ML-r2SCAN+rVV10 predicts that amorphous Ba₅₈C₄₂ (2.618 g/cm3) (remark: a learned potential made the glass) has an elastic modulus of 43 GPa.
ML-r²SCAN predicts that Co₅₉Zr₃B₃₈ glass (remark: a learned potential made the glass; the modulus is about 15% above a fully relaxed glass's) has an elastic modulus of 219 GPa.